Properties predicted by machine learning for possibly hypothetical materials (not simulated directly)

| Formula | Symmetry | Theory | Remark | Result |
|---|---|---|---|---|
| amorphous B49Y32H8C11 at 1.872 g/cm³ | - | ML-r2SCAN+rVV10 | a learned potential made the glass | Young's modulus of elasticity 104 GPa |
| monoclinic Ta2Ga3 | C2/m, monoclinic | ML-DFT-r2SCAN | - | plasma frequency ωp 4.0 eV |
| Na3Lu(CO3)3 | Ama2 | ML-DFT-r2SCAN | without LO-TO splitting | highest phonon wavenumber at q = 0 (without LO–TO splitting) 1567 cm⁻¹ |
| LaRhPd | Imma | ML-DFT-r2SCAN | - | incompressibility 130 GPa |